formula, symmetry, theory, result
FrCr(SiO3)2, "R-3, no. 148", ML-r2SCAN+U, volumetric mass density 4.75 g/cm^3
WCoAu2, "Cmcm, no. 63", ML-DFT-r2SCAN, average volume per atom 15.5 Å³ per atom